Estimates, from a fitted model

Columns: ML-estimated thermal conductivity [W/(m K)]; ML-estimated heat of formation [eV/atom]
SrGa₄Se₇: 0.70 -1.04
InSnAgS₄: 1.11 -0.56
SbInSe₃: 0.69 -0.41
La₂Mn₀.₀₅Te₀.₉₅O₂: 3.84 -3.30
EuBP2: 7.3 -0.83
tetragonal LiY₀.₄₆Lu₀.₅₄F₄ (I4₁/a): 4.27 -4.04
Ta₆SnO₁₆: 2.50 -2.94
La₂EuSe₄: 1.04 -2.30
Ba₂Nd₂CoS₆: 0.83 -2.07
CeOTaSe₂: 1.60 -2.08
Ho₁.₉₈Cr₀.₀₂O₃: 7.9 -3.91
LiY₀.₉₇Er₀.₀₃F₄: 5.3 -4.06
NaAgSe: 0.78 -0.68
europium(II) sulfate: 4.22 -2.55
Pd₀.₂₅Ti₀.₉₆Zr₀.₀₄Se₂: 0.93 -1.15
NaCl0.4F0.6: 5.8 -2.61
MgP₂N₄: 14.5 -0.88
orthorhombic Li₀.₅₂Ag₀.₄₈InSe₂ (Pna2₁): 1.27 -0.73
Co₀.₉₃CuSn₁.₀₇S₄: 1.94 -0.54
Rb₂BeSiO₄: 2.15 -2.78
Zr₀.₉₃Se₁.₉₄S₀.₀₆: 5.2 -1.51
Ba₃GaSb₃: 0.86 -1.03
LiFeMo₁.₆W₀.₄O₈: 2.32 -2.00
LaAs3O9: 3.07 -2.00